Machine-learning estimates, not calculations

Fm-3m Ni(110) on P21/m Ir4Si5(10-1) by ML-r²SCAN+rVV10 -> interfacial work of separation 3.82 J/m^2
I4/mcm Pt3Ge(211) on Pm-3m TiRu(100) by ML-r²SCAN+rVV10 -> interfacial work of separation 5.17 J/m^2